ML estimates:

Formula & Symmetry & Theory & Result \\
\hline
triclinic C$_{32}$H$_{40}$As$_2$S$_2$ & P$\bar{1}$ & ML-r²SCAN+rVV10 & energy separation to the next conduction band 0.4 eV \\
orthorhombic K$_2$Cu$_3$Se$_3$ & Cmc2$_1$ & ML-r²SCAN+rVV10 & vibrational contribution to the free energy at 50 K 23 meV atom⁻¹ \\
orthorhombic Li$_3$SrGaSe$_4$ & Pca2$_1$ & ML-r²SCAN+rVV10 and r²SCAN & highest longitudinal-optic (LO) polar mode frequency 392 cm⁻¹ \\
tetragonal Cu$_2$CdNiTe$_4$ & I$\bar{4}$2m & ML-r²SCAN+rVV10 & density of states at the Fermi energy 0.65 per eV per atom \\